W8O in No. 136 by ML-r²SCAN, quasi-harmonic to first order => αV/3 at room temperature (r2SCAN) 5 ppm/K
ordered Mg0.5Zn0.5As2 in No. 22 by ML-r²SCAN+rVV10, quasi-harmonic to first order => αV/3 at room temperature (r2SCAN) 7 ppm/K
GdTa3O9 in No. 15 by ML-DFT-r2SCAN => αV/3 at room temperature 5 ppm/K
C14H14BrNO5 in No. 4 by ML-r²SCAN, quasi-harmonic to first order => αV/3 at room temperature (r2SCAN) 22 ppm/K
Ca4Nb2O9 in No. 63 by ML-r²SCAN, quasi-harmonic to first order => αV/3 at room temperature (r2SCAN) 9 ppm/K
manganotapiolite (MnTa2O6) by ML-r²SCAN+U => αV/3 at room temperature 5 ppm/K
Ba3ZnY4O10 in No. 29 by ML-r²SCAN, quasi-harmonic to first order => αV/3 at room temperature (r2SCAN) 10 ppm/K
InBN2 in No. 26 by ML-DFT-r2SCAN => αV/3 at room temperature 4 ppm/K